Q: What does ML-DFT (r2SCAN) give for a CsSbF₆(011̄2) slab in R3̄m?
A: The ionization potential (IP) is 9.8 eV.

Q: What does ML-DFT (r2SCAN) give for (B₂O₃)₀.₆₇₆(Al₂O₃)₀.₁₂₆(BaO)₀.₁₉₈ glass (remark: a learned potential made the glass)?
A: The ε(0) is 5.6.

Q: What does ML-HSE06+SOC give for an AlSb/Hg₀.₀₆₂₅Zn₀.₁₂₅Cd₀.₈₁₂₅Se heterostructure on InP(001) (remark: this method failed a lab check)?
A: The hole barrier from AlSb into Hg₀.₀₆₂₅Zn₀.₁₂₅Cd₀.₈₁₂₅Se is 1.3 eV.

Q: What does ML-r2SCAN+rVV10 give for amorphous In78Zn17Ni5 oxide (remark: a learned potential made the glass)?
A: The density (d) is 6.7 g/cm^3.

Task: estimate the ML-r2SCAN+rVV10 result for a NiAl(110) coating on CaF₂(110) (remark: this method failed a lab check).
Answer: interfacial work of separation 0.6 J/m2

Q: What does ML-r2SCAN+rVV10 give for SnSCl in C2/m?
A: The electron effective mass m* is 0.5 mₑ.

Task: estimate the ML-r2SCAN+rVV10 result for Pm-3m Ca3BiN(110) on P-62m SrAs(10-10) (remark: this method failed a lab check).
Answer: interfacial work of separation 1.1 J/m2

Task: estimate the ML-HSE06+SOC result for an AlₓGa₁₋ₓSb (x = 0.875)/AlₓGa₁₋ₓSb (x = 0.4375) heterostructure on GaSb(110) (remark: this method failed a lab check).
Answer: hole barrier from Al₀.₈₇₅Ga₀.₁₂₅Sb into Al₀.₄₃₇₅Ga₀.₅₆₂₅Sb -0.2 eV